Surrogate-model predictions

diamond-cubic C, vacancy-mediated vanadium diffusion on the carbon sublattice, q=-2 by ML-predicted DFT-r2SCAN → migration barrier 6.64 eV
rhombohedral LiO3Ta, interstitial cadmium diffusion, q=0 by ML-DFT-r2SCAN → migration barrier 0.95 eV